Estimated by a model fitted to DFT

an Ir(001) coating on N-terminated TaN(0001) (tungsten carbide structure) was studied in ML-predicted r²SCAN+rVV10 (remark: this method has passed no lab check, and failed one on pairs that react), where its work of separation equals 3.46 J/m².

Within ML-predicted r²SCAN+rVV10, Mo3Si(110) [Pm-3n] deposited on Re(0001) [P6_3/mmc] is found to have a work of separation of 5.1 J/m².

Within ML-predicted r²SCAN+rVV10, KTbS2(0001) [R-3m] deposited on SrZrO3(100) [Pm-3m] is found to have a work of separation of 0.42 J/m².

Within ML-predicted r²SCAN+rVV10, a Sc(0001) coating on B-terminated MgB2(0001) (aluminium diboride structure) (remark: this method has passed no lab check, and failed one on pairs that react) is found to have a work of separation of 5.94 J/m².

Sr(0001) [P6_3/mmc] deposited on HfW2(100) [Fd-3m] was studied in ML-predicted r²SCAN+rVV10, where its work of separation equals 2.28 J/m².

Within ML-predicted r²SCAN+rVV10, a Ca(111) coating on Ru-terminated RuSi(111) (caesium chloride structure) (remark: this method has passed no lab check, and failed one on pairs that react) is found to have a work of separation of 2.7 J/m².

Within ML-predicted r²SCAN+rVV10, P63/mcm Hf5Ge3(10-10) on Fm-3m NiSi2(110) is found to have a work of separation of 3.73 J/m².

Within ML-predicted r²SCAN+rVV10, TbMg(110) [Pm-3m] deposited on CoSi2(110) [Fm-3m] is found to have a work of separation of 3.24 J/m².

Within ML-predicted r²SCAN+rVV10, PaAs(100) [Fm-3m] deposited on Ru5Si3(010) [Pbam] is found to have a work of separation of 3.43 J/m².

Within ML-predicted r²SCAN+rVV10, AlB2(10-11) [P6/mmm] deposited on SmRh(111) [Pm-3m] is found to have a work of separation of 3.36 J/m².

PtIn2(110) [Fm-3m] deposited on Zr2Ni(110) [I4/mcm] was studied in ML-predicted r²SCAN+rVV10, where its work of separation equals 2.84 J/m².

Within ML-predicted r²SCAN+rVV10, BaSnO3(110) [Pm-3m] deposited on RbGeI3(110) [Pm-3m] is found to have a work of separation of 0.42 J/m².